These calculated values have been blurred a little, so none is exact

compound & space group & system & theory & (0/-1) level relative to the valence band maximum [eV] \\
\hline
hafnia & Pca2$_1$, orthorhombic & Lu dopant on a Hf site & approximate hybrid DFT (HSE06) & 0.82 \\